In place of calculations or measurements, all entries below give a machine-learned model's estimate of what the named method would yield. Some random noise has been added.

For substitutional Ga at the boundary between Si (110) and a film of Mg (remark: an idealized interface), the ML-predicted r²SCAN energy of segregation (dopant at the optimal interface site minus dopant in the semiconductor) is -0.4 eV.
Within ML-predicted HSE06, the binding energy (positive if they attract) (between neutral defects) for the nitrogen–germanium complex (N_O–Ge_Zr) in monoclinic zirconium dioxide (#14) comes to 0.0 eV.
In the ML-predicted HSE06 description of Se on a lattice site complexed with Zn on a lattice site in diamond-cubic germanium (Fd3̄m), the binding energy (positive if they attract) (between neutral defects) is 1.9 eV.
If ML-predicted HSE06 is used for a vanadium dopant on a Zn site next to a C dopant on a Te site in zinc telluride (ZnTe), the resulting binding energy Eb (positive if bound) for neutral defects is 3.5 eV.
With exchange and correlation described by ML-predicted HSE06, the binding energy (positive if they attract) (between neutral defects) for N on Se's site next to O on Se's site in zinc-blende ZnSe (F-43m) is 0.6 eV.
With exchange and correlation described by ML-predicted HSE06, the binding energy E_b for neutral defects (positive = bound) for the cobalt-calcium pair (Co_i–Ca_Zn) in zinc-blende SZn (F-43m) is 0.61 eV.
For Mg at a site normally held by Si at the Si (001) face beneath a layer of alpha-FeSi2 (remark: an idealized interface), ML-predicted r²SCAN gives the best-site segregation energy (interface minus semiconductor interior) as -3.6 eV.
Note that the ML-predicted r²SCAN minimum segregation energy (interface minus semiconductor interior, at the most favourable site) for one Mg atom in place of a host Ge atom at the boundary between Ge (111) and a film of HfC (remark: an idealized interface) is -1.66 eV.
With the ML-predicted r2SCAN+rVV10 functional, the impurity-modified work of separation for K (110) in contact with B-terminated Ta2B (001) across an interface containing 8.2e14 atoms/cm² of Cl (remark: this method has passed no lab check, and failed one on pairs that react) works out to 0.82 J m-2.
If ML-predicted r²SCAN is used for W (110) in contact with PtCoO2 (11-20) across an interface containing 0.94 ML of Zr (remark: not checked against measurements), the resulting relaxed interfacial work of separation is about 3.95 J m-2.
